Compound & Space group & Case & Theory & Remark & Result \\
\hline
CeCdBr6 & C2/m & - & ML-r2SCAN+rVV10 & - & estimated VBM–CBM gap 1.2 eV \\
In0.125Ga0.875As–Al0.6875Ga0.3125As heterointerface, coherently strained to (001)-oriented In0.28Al0.72As & - & - & ML-HSE06 + spin-orbit coupling & this method failed a lab check & ΔEv (In0.125Ga0.875As relative to Al0.6875Ga0.3125As) 0.4 eV \\
Pd3Ta on amorphous HfO2 with 4.5 O/nm² between them & - & - & ML-DFT-r2SCAN & a learned potential made the glass & unrelaxed work of separation 3.2 J m⁻² \\
Pa2MoO8 & P1 & Mo on Pa's site & ML-DD-RSH-CAM & further charges may be stable & (+/0) defect level above the top of the valence band 3.1 eV \\
(100)-oriented ScInN2 surface & Fd-3m & - & ML-DFT-r2SCAN & - & valence band maximum below the vacuum level 4.2 eV \\
NiSr2Hf3O9 & C2 & - & ML-DFT-r2SCAN & - & estimated VBM–CBM gap 2.9 eV \\
Na2Te & Fm-3m & Pm on Na's site, in the growth that favours it most & ML-r2SCAN with HSE06 band edges & further charges may be stable & formation energy with the Fermi level at midgap -0.1 eV \\
crystalline HfPb on amorphous Al2O3 & - & - & ML-DFT-r2SCAN & a learned potential made the glass & unrelaxed work of separation 1.5 J m⁻² \\